- BiInCu₂ (Pm): ML-DFT (r2SCAN) plasmonic quality factor −ε1/ε2 at 633 nm 0.79
- Al0.75Ga0.25P0.25Sb0.75/In0.875Al0.125As on InAs(001): ML-HSE06+SOC estimated band gap Eg of Al₀.₇₅Ga₀.₂₅P₀.₂₅Sb₀.₇₅ 1.16 eV
- Ag₂ZrSe₂O₆F₂ (Cmce), point defect Ti_{Zr}: ML-hybrid DFT (HSE06) (remark: further charges may be stable) Ec − ε(0/1-) 1.17 eV
- AcCl₃ (101̄0) [P6₃/m] covered by BaAu₂O₄ (100) [I4₁/a]: ML-r²SCAN+rVV10 shortest interatomic distance across the interface 2.13 Å
- PdV₃Ga₃ (I4/mmm): ML-DFT (r2SCAN) total density of states (TDOS) at EF 0.465 per eV per atom
- MoCa₇Hg₈Te₈S₈ (P1): ML-r²SCAN+rVV10 net magnetic moment μ 0.003 μB/atom
- SnPtMg₄ (P1̄): ML-DFT (r2SCAN) Drude plasma energy (maximum over directions) 4.17 eV
- Au₆Ga₂Mn₂Zr₆Mg (Cmcm): ML-DFT (r2SCAN) density of states at the Fermi energy 0.519 per eV per atom
- PaYZn₂O₆ (Fm3̄m): ML-DFT (r2SCAN) energy offset between the first and second valence bands 0.028 eV
- Y2Ni9Ge (Pmc21): ML-DFT (r2SCAN) asymptotic Curie temperature 105 K
- Li₆AsO₅I (Cc): ML-DFT (r2SCAN) polaron-renormalised hole mass 17.3 m_e
- Sr2CaAs2 (Cmc21): ML-r²SCAN+rVV10 elastic stiffness C33 55 GPa
- PdFeHf₂Sb₂ (I4̄2d): ML-DFT (r2SCAN) αe 0.41
- Sc₂Gd (Fd3̄m): ML-DFT (r2SCAN) root mean square (RMS) electron velocity on the Fermi surface 2.09 ×10⁵ m/s
- Sn₃PtLa (I4mm): ML-DFT (r2SCAN) CIELAB lightness L* 81.3
- Ga₂PdTe₄ (I4/m): ML-hybrid DFT (HSE06) estimated SOC-corrected band gap 0.95 eV
- film of W (110) on graphite-type C (0001): ML-r²SCAN+rVV10 (remark: this method failed a lab check) effective work of adhesion min(W_sep, 2γ_metal) 0.78 J/m²
- Ga₂ZnPd₄Rh (P4/mmm): ML-DFT (r2SCAN) Drude plasma energy (maximum over directions) 4.73 eV
- ZnMgLi₂Cs₂F₈ (P1), (102) slab: ML-DFT (r2SCAN) offset of occupied surface levels above the VB edge 0.399 eV
- In₅Y₃ (Cmcm): ML-DFT (r2SCAN) volume per atom 25.9 Å3/atom
- Ca₂OSiN₂ (R3̄m): ML-DFT (r2SCAN) high-frequency edge of the phonon DOS 978 cm^-1
- AlIrErTa (F4̄3m): ML-DFT (r2SCAN) phonon contribution to the static permittivity 13.9
- Fe₂Ni₄Eu (P4₂/mnm): ML-r²SCAN+rVV10 magnitude of the spin polarisation P at the Fermi energy 55.6 %
- CdS0.375Se0.625/AlP on In0.875Al0.125P(001): ML-HSE06+SOC estimated band gap Eg of CdS₀.₃₇₅Se₀.₆₂₅ 1.51 eV